Estimated by a model fitted to DFT

ML-estimated r2SCAN+rVV10 gives a Fd-3m LaRh2(110)/Cmcm SrSn(111) junction an interfacial work of separation of 2.12 J m⁻².

ML-estimated r2SCAN+rVV10 gives a P4_2/mnm MgH2(100)/Fm-3m NaF(100) junction an interfacial work of separation of 0.22 J m⁻².

ML-estimated r2SCAN+rVV10 gives a Fm-3m Na2O(110)/Immm LiC(011) junction an interfacial work of separation of 0.8 J m⁻².

ML-estimated r2SCAN+rVV10 gives Mo2C(111) with a K(110) overlayer (remark: this method has passed no lab check, and failed one on pairs that react) an interfacial work of separation of 1.02 J m⁻².

ML-estimated r2SCAN+rVV10 gives I4/mcm CuAl2(101) on 4H SiC(10-10) (remark: this method failed a lab check: work of separation) an interfacial work of separation of 2.76 J m⁻².

ML-estimated r2SCAN+rVV10 predicts that a R-3c Ni3C(10-14)/Pm-3m Sc3InN(100) junction has an interfacial work of separation of 3.76 J m⁻².

ML-estimated r2SCAN+rVV10 gives Pnma CaSnO3(001) on Fm-3m NaCl(110) an interfacial work of separation of 0.94 J m⁻².

ML-estimated r2SCAN+rVV10 gives a C2/m Ga4GeO8(20-1)/C2/c MgGeO3(110) junction an interfacial work of separation of 0.74 J m⁻².

ML-estimated r2SCAN+rVV10 predicts that a P-42_1c Pd4S(001)/Pbcn BiVO4(010) junction (remark: this method failed a lab check: work of separation) has an interfacial work of separation of 1.27 J m⁻².

ML-estimated r2SCAN+rVV10 predicts that an I4/mmm Ca4Sb2O(001)/P4_2/mnm SnO2(101) junction has an interfacial work of separation of 1.58 J m⁻².

ML-estimated r2SCAN+rVV10 predicts that a Pm-3m SrZrO3(110)/I-42d CdSiAs2(101) junction has an interfacial work of separation of 0.69 J m⁻².

ML-estimated r2SCAN+rVV10 gives a P6_3/mcm Sc5Si3(0001)/P-3m1 ZrTe2(0001) junction an interfacial work of separation of 1.64 J m⁻².

ML-estimated r2SCAN+rVV10 gives P6/mmm BaAg5(0001) on Pm-3m SmRh(111) an interfacial work of separation of 2.23 J m⁻².

ML-estimated r2SCAN+rVV10 gives Im-3m Li(100) on R-3m LiPb(10-11) an interfacial work of separation of 1.72 J m⁻².

ML-estimated r2SCAN+rVV10 predicts that Cmcm Zr3AlN(001) on Fd-3m LiGa(111) has an interfacial work of separation of 2.01 J m⁻².

ML-estimated r2SCAN+rVV10 predicts that I4/mmm NbGa3(101) on I4/mmm Pr2O2Te(101) (remark: this method failed a lab check: work of separation) has an interfacial work of separation of 1.11 J m⁻².

ML-estimated r2SCAN+rVV10 predicts that a P-6m2 TaN(10-10)/P4/mmm MnPd(110) junction has an interfacial work of separation of 2.37 J m⁻².

ML-estimated r2SCAN+rVV10 gives a P6_3/mmc MoS2(0001)/Immm Rb2PtS2(011) junction an interfacial work of separation of 0.37 J m⁻².

ML-estimated r2SCAN+rVV10 gives P4/mbm Mo3B2(110) on Immm V3B4(001) an interfacial work of separation of 6.04 J m⁻².

ML-estimated r2SCAN+rVV10 gives a P6/mmm LaZn5(11-21)/P2_1/c MoO2(010) junction an interfacial work of separation of 1.7 J m⁻².

ML-estimated r2SCAN+rVV10 gives a P-3m1 Co2AlSi2(0001)/Pnma Ni2Si(001) junction an interfacial work of separation of 3.2 J m⁻².

ML-estimated r2SCAN+rVV10 predicts that R-3 CaPdF6(01-12) on Pbcn CaNb2O6(100) has an interfacial work of separation of 0.93 J m⁻².

ML-estimated r2SCAN+rVV10 gives a P6/mmm MgB2(0001)/R-3m Bi(0001) junction an interfacial work of separation of 1.05 J m⁻².

ML-estimated r2SCAN+rVV10 predicts that a P6_3/mmc Ta4AlC3(0001)/Pnnm CaBr2(100) junction (remark: this method failed a lab check: work of separation) has an interfacial work of separation of 0.85 J m⁻².

ML-estimated r2SCAN+rVV10 predicts that an I4_1/amd Zr9S2(001)/Im-3m Mo(100) junction has an interfacial work of separation of 5.04 J m⁻².

ML-estimated r2SCAN+rVV10 gives an I-4 ZnAl2Se4(001)/P-31m BaSb2O6(10-12) junction an interfacial work of separation of 1.61 J m⁻².

ML-estimated r2SCAN+rVV10 predicts that P63/mmc Tc(10-10) on P4132 Mo3Al2C(110) has an interfacial work of separation of 4.58 J m⁻².

ML-estimated r2SCAN+rVV10 predicts that I4/mcm Cr5B3(001) on P63/mmc Hf(0001) has an interfacial work of separation of 5.22 J m⁻².

ML-estimated r2SCAN+rVV10 gives a Fm-3m ThP(100)/I4_1/amd YSi2(001) junction an interfacial work of separation of 1.62 J m⁻².

ML-estimated r2SCAN+rVV10 predicts that layered boron nitride-type BN(0001) with a CuPd(110) overlayer (remark: this method failed its lab check) has an interfacial work of separation of 0.53 J m⁻².

ML-estimated r2SCAN+rVV10 gives I4/mmm TiGa3(001) on Pm-3n Nb3Au(111) an interfacial work of separation of 3.43 J m⁻².

ML-estimated r2SCAN+rVV10 gives TiAl-terminated Ti3AlN(001) with a Hf(0001) overlayer (remark: this method has passed no lab check, and failed one on pairs that react) an interfacial work of separation of 3.55 J m⁻².